Estimated by a model fitted to DFT

Crystal, Functional, Work of separation [J/m²]
trigonal Ti3O(0001)/tetragonal VNi3(112), ML-r2SCAN+rVV10, 5.3